CaLaGaTiO6 (Cmm2, #35)
functional: ML-r2SCAN
estimated VBM–CBM gap: 3.49 eV

copper metagermanate (CuGeO3) (P21/c, #14), vacancy on the oxygen sublattice
functional: ML-DD-RSH-CAM
remark: further charges may be stable
(−1/0) CTL above the VBM: 4.26 eV

melt-quenched amorphous As34Sb33Se33
functional: ML-r²SCAN+rVV10
remark: a learned potential made the glass
Young's modulus of elasticity: 24.5 GPa

BaPdTi (P21/c, #14)
functional: ML-HSE06
estimated VBM–CBM gap: 0.00 eV

Sr2Re6S11 (R-3c)
functional: ML-r2SCAN
static k value: 15.1

melt-quenched amorphous Si0.82Y0.13Sc0.05O1.366N0.363
functional: ML-r2SCAN
remark: a learned potential made the glass
formation energy per atom (ΔE_f): -2.60 eV/atom

melt-quenched amorphous 24.5Al2O3–44.6HfO2–19.4B2O3–11.5SiO2 (mol%)
functional: ML-r²SCAN+rVV10
remark: a learned potential made the glass
Young's modulus of elasticity: 112 GPa

In0.3125Ga0.6875As0.75P0.25/Hg0.0625Mg0.9375S on Zn0.875Cd0.125Se(001)
functional: ML-HSE06 + spin-orbit coupling
remark: this method failed a lab check
ΔE_c (Hg0.0625Mg0.9375S relative to In0.3125Ga0.6875As0.75P0.25): 0.44 eV

crystalline NbScN2 in contact with a-HfSiO4
functional: ML-r2SCAN
remark: a learned potential made the glass; this method failed a lab check
effective metal work function: 3.82 eV

amorphous Ti79Nb16Si5 oxide
functional: ML-r²SCAN+rVV10
remark: a learned potential made the glass
formation energy per atom (E_form): -3.20 eV/atom

V(110) on Al-terminated Nb2AlC(0001)
functional: ML-r²SCAN+rVV10
remark: this method failed a lab check
work of separation: 4.29 J m-2

SrNiO2 (P3121)
functional: ML-r²SCAN+U
ΔE_f: -2.04 eV/atom

Ti2NAs (P63/mmc)
functional: ML-r2SCAN
shear modulus μ: 122 GPa

melt-quenched amorphous 75Y2O3–21.4GeO2–3.6Al2O3 (mol%)
functional: ML-r²SCAN with HSE06's shift
remark: a learned potential made the glass; this method failed a lab check
estimated Tauc-plot optical bandgap: 5.11 eV

SiGe channel with an a-Sc2O3 dielectric
functional: ML-r²SCAN with hybrid band edges
remark: a learned potential made the glass; this method failed a lab check
CBO (Sc2O3 minus SiGe): 1.98 eV

ScAl3(100)/Cu2ZnGeSe4(001) interface
functional: ML-r²SCAN+rVV10 with HSE06 band edges
remark: this method failed a lab check
n-type Schottky barrier: 0.18 eV

Re(0001) on Ta2O5(110)
functional: ML-r²SCAN+rVV10
remark: this method failed a lab check
work of separation: 1.47 J m-2

copper scandium oxide (CuScO2) (P63/mmc, #194), hydrogen at the oxygen position
functional: ML-HSE06
remark: further charges may be stable
(0/+1) CTL above the VBM: 1.44 eV

BaGdHgF7 (Pmm2, #25)
functional: ML-HSE06
estimated VBM–CBM gap: 4.89 eV

Hf4PdAu (Cmmm), (010) surface
functional: ML-RPBE
RPBE adsorption energy of OH: -1.54 eV

Ni2SnO3 (Pnma, #62), neutral vacancy on the oxygen sublattice, O-rich regime
functional: ML-r2SCAN
E_form: 3.80 eV

CaV3O8 (C2/m, #12)
functional: ML-HSE06
electronic dielectric constant: 4.19

ordered MgTe0.25Se0.75 (211) (P-43m, #215)
functional: ML-r2SCAN
VBM depth below vacuum: 5.78 eV

MoAlGe (P3212), Mo and Al on each other's sites, charge: 0
functional: ML-r2SCAN
ΔE for site exchange of a nearby atom pair: 2.46 eV

Cs2AgSeCl (Cmc21)
functional: ML-r2SCAN
m_h*: 1.27 m_e

Ca2PdAg (102) (P4/mmm, #123)
functional: ML-r2SCAN
DFT-r2SCAN OH adsorption energy: -1.99 eV

K2VO(P2O7) (P212121, #19), (001) surface plane
functional: an ML model of the study of adsorption in HSE06+D4 (starting from r²SCAN's structures)
O* adsorption energy ΔE_ads (hybrid DFT, HSE06+D4): 3.17 eV

GaTi8N4 (001) (I4/m, #87)
functional: ML-r2SCAN
E_surf: 2.05 J m-2

TiZn2/InGaAs2(110)
functional: ML-r2SCAN
interface energy E_int: 0.58 J m-2

SnS3 (111) (Pnma, #62)
functional: ML-BEEF-vdW, on RPBE's structures
BEEF-vdW-computed energy of adsorption for OH: 0.67 eV

Cu2CdSnTeSe3 (Cm), Mg on Cu's site
functional: ML-HSE06
remark: further charges may be stable
(0/+1) CTL above the VBM: 0.59 eV

Cu3HfTe4 (P-43m, #215)
functional: ML-HSE06
estimated VBM–CBM gap: 0.00 eV